Within ML-r2SCAN, ZnAg₄BiF₁₁ (P-1) is found to have an E_form of -1.75 eV per atom. Within an ML model of a dielectric-dependent hybrid + SOC, the Sr₀.₅Pb₀.₅SnO₃–Ba₀.₅Sr₀.₅TiO₃ heterointerface grown on CaHfO₃(001) (remark: this method failed a lab check) is found to have a hole barrier from Sr₀.₅Pb₀.₅SnO₃ into Ba₀.₅Sr₀.₅TiO₃ of 0.18 eV. Within ML-r2SCAN with HSE06's shift, amorphous Nb59Ca27Si14 oxide (remark: a learned potential made the glass; this method failed a lab check) is found to have an estimated E_Tauc of 4.46 eV. Within ML-r2SCAN+rVV10 with HSE06 band edges, a ZrSiTe contact to ML WSe₂ (remark: this method failed a lab check) is found to have a Schottky barrier height for electrons of 1.43 eV.